compound, functional, remark, predicted Tauc gap [eV]
amorphous Te34Hf31Ta18Ti17 oxide, ML-r2SCAN with HSE06's shift, a learned potential made the glass; this method failed a lab check, 4.0
amorphous Zr/W-doped TiO2 (8 cation % Zr and 7 cation % W), ML-r2SCAN with HSE06's shift, a learned potential made the glass; this method failed a lab check, 4.0
amorphous Zn49Te37Se14, ML-r2SCAN with HSE06's shift, a learned potential made the glass; this method failed a lab check, 1.6
a-Si-Hf-La-B-O (cation ratio Si:Hf:La:B = 58:19:14:9), ML-r2SCAN with HSE06's shift, a learned potential made the glass; this method failed a lab check, 6.4
a-Si21.9Al17B2.5O29.9N28.7, ML-r2SCAN with HSE06's shift, a learned potential made the glass; this method failed a lab check, 5.1
amorphous Ta52La48 oxide, ML-r2SCAN with HSE06's shift, a learned potential made the glass; this method failed a lab check, 5.1
amorphous Y-doped HfO2 (15 cation % Y), ML-r2SCAN with HSE06's shift, a learned potential made the glass; this method failed a lab check, 5.5
a-Ta-Si-La-Hf-O (cation ratio Ta:Si:La:Hf = 51:32:13:4), ML-r2SCAN with HSE06's shift, a learned potential made the glass; this method failed a lab check, 5.0
amorphous Ti-doped La2O3 (17 cation % Ti), ML-r2SCAN with HSE06's shift, a learned potential made the glass; this method failed a lab check, 4.7
amorphous Si45C33Al22 oxide, ML-r2SCAN with HSE06's shift, a learned potential made the glass; this method failed a lab check, 6.8
amorphous Hf98Si2 oxynitride with 48% N, ML-r2SCAN with HSE06's shift, a learned potential made the glass; this method failed a lab check, 3.3
amorphous Si74Al22B4 oxide, ML-r2SCAN with HSE06's shift, a learned potential made the glass; this method failed a lab check, 7.0
a-Al37.1Si7.1O27.9N27.9, ML-r2SCAN with HSE06's shift, a learned potential made the glass; this method failed a lab check, 4.5
"amorphous indium-germanium-selenium (37 at.% In, 31 at.% Ge and 32 at.% Se)", ML-r2SCAN with HSE06's shift, a learned potential made the glass; this method failed a lab check, 0.3
a-Hf-Si-Ta-La-O (cation ratio Hf:Si:Ta:La = 69:19:9:3), ML-r2SCAN with HSE06's shift, a learned potential made the glass; this method failed a lab check, 5.3
"amorphous lutetium-aluminum-sulfur (23 at.% Lu, 15 at.% Al and 62 at.% S)", ML-r2SCAN with HSE06's shift, a learned potential made the glass; this method failed a lab check, 3.3